Estimates for ideal, clean interfaces

{"compound": "Pm-3m HfRu(110) on P63/mmc Ti2InN(0001)", "method": "estimated r2SCAN+rVV10", "W_sep [J m⁻²]": 4.9}
{"compound": "Zr₅Al₃C (0001)/MoC (10-10) stack", "method": "estimated r2SCAN+rVV10", "W_sep [J m⁻²]": 4.4}
{"compound": "MgB₉N (0001)/BaMg₂Sb₂ (0001) stack", "method": "estimated r2SCAN+rVV10", "W_sep [J m⁻²]": 1}
{"compound": "P4/mmm NbIr(100) on Pnma Sr2Ge(010)", "method": "estimated r2SCAN+rVV10", "remark": "this method failed a lab check: work of separation", "W_sep [J m⁻²]": 2.9}
{"compound": "Fm-3m Pd(100) on Fm-3m Co2MnSi(111)", "method": "estimated r2SCAN+rVV10", "W_sep [J m⁻²]": 4.4}
{"compound": "P63mc AlN(10-10) on I-42m Ag2BaGeS4(100)", "method": "estimated r2SCAN+rVV10", "W_sep [J m⁻²]": 0.7}
{"compound": "KHgF₃ (100)/BaSnO₃ (100) stack", "method": "estimated r2SCAN+rVV10", "W_sep [J m⁻²]": 1.8}
{"compound": "YCuO₂ (11-22)/LiRhO₂ (10-14) stack", "method": "estimated r2SCAN+rVV10", "W_sep [J m⁻²]": 1.6}
{"compound": "MoGe₂ (101)/CaSb₂O₆ (10-12) stack", "method": "estimated r2SCAN+rVV10", "remark": "this method failed a lab check: work of separation", "W_sep [J m⁻²]": 1.8}
{"compound": "ZrTe (10-10)/Sr₃BiN (100) stack", "method": "estimated r2SCAN+rVV10", "remark": "this method failed a lab check: work of separation", "W_sep [J m⁻²]": 0.9}
{"compound": "Hf₃Al₃C₅ (0001)/CaTi₂O₄ (001) stack", "method": "estimated r2SCAN+rVV10", "W_sep [J m⁻²]": 2.3}
{"compound": "LaMg₃ (110)/SrCuAs (0001) stack", "method": "estimated r2SCAN+rVV10", "remark": "this method failed a lab check: work of separation", "W_sep [J m⁻²]": 1.4}
{"compound": "HoHg (110)/Ho (10-10) stack", "method": "estimated r2SCAN+rVV10", "W_sep [J m⁻²]": 2.1}
{"compound": "VNi₃ (112)/NdB₆ (111) stack", "method": "estimated r2SCAN+rVV10", "W_sep [J m⁻²]": 3.2}
{"compound": "Fe (110)/ZrB₂ (10-11) stack", "method": "estimated r2SCAN+rVV10", "W_sep [J m⁻²]": 4.2}
{"compound": "RbNdS₂ (0001)/SrAgP (10-12) stack", "method": "estimated r2SCAN+rVV10", "W_sep [J m⁻²]": 0.3}
{"compound": "Nb₂B₃ (111)/YZn (110) stack", "method": "estimated r2SCAN+rVV10", "W_sep [J m⁻²]": 3}
{"compound": "In (101)/CsAgO (100) stack", "method": "estimated r2SCAN+rVV10", "remark": "this method failed a lab check: work of separation", "W_sep [J m⁻²]": 0.5}
{"compound": "LaPd₃ (110)/cubic ZnS (100) stack", "method": "estimated r2SCAN+rVV10", "remark": "this method failed a lab check: work of separation", "W_sep [J m⁻²]": 2}
{"compound": "WC (10-10)/Cr₃Si (100) stack", "method": "estimated r2SCAN+rVV10", "W_sep [J m⁻²]": 5}
{"compound": "NiGe (001)/IrF₃ (10-14) stack", "method": "estimated r2SCAN+rVV10", "remark": "this method failed a lab check: work of separation", "W_sep [J m⁻²]": 2.6}
{"compound": "I-43d Sc4C3(100) on Pa-3 MgTe2(100)", "method": "estimated r2SCAN+rVV10", "W_sep [J m⁻²]": 2.3}
{"compound": "CuInTe₂ (001)/MgSe₂ (110) stack", "method": "estimated r2SCAN+rVV10", "W_sep [J m⁻²]": 0.8}
{"compound": "I-42d MgGeP2(001) on Pna21 BiInO3(010)", "method": "estimated r2SCAN+rVV10", "W_sep [J m⁻²]": 1.7}
{"compound": "La (001) coating on Ga₂O₃ (11−20) (corundum type)", "method": "estimated r2SCAN+rVV10", "remark": "this method failed a lab check: a work of adhesion's change between two substrates", "W_sep [J m⁻²]": 3}
{"compound": "CaF₂ (111)/CdCl₂ (0001) stack", "method": "estimated r2SCAN+rVV10", "W_sep [J m⁻²]": 0.3}
{"compound": "ScPt (110)/Zr₂Si (211) stack", "method": "estimated r2SCAN+rVV10", "W_sep [J m⁻²]": 2.9}
{"compound": "YCu₅ (0001)/hexagonal CdSe (0001)A stack", "method": "estimated r2SCAN+rVV10", "remark": "this method failed a lab check: work of separation", "W_sep [J m⁻²]": 1.6}
{"compound": "SrNbO₃ (010)/KMgH₃ (110) stack", "method": "estimated r2SCAN+rVV10", "remark": "this method failed a lab check: work of separation", "W_sep [J m⁻²]": 1.2}
{"compound": "TiAlN₂ (110) [rock salt (100)]/In (001) stack", "method": "estimated r2SCAN+rVV10", "W_sep [J m⁻²]": 0.8}
{"compound": "Rh (111) coating on WSi-ended W5Si3-type W₅Si₃ (110)", "method": "estimated r2SCAN+rVV10", "remark": "this method has passed no lab check, and failed one on pairs that react", "W_sep [J m⁻²]": 5.2}
{"compound": "Cmce Ga(100) on Pm-3m YMg(100)", "method": "estimated r2SCAN+rVV10", "W_sep [J m⁻²]": 2.7}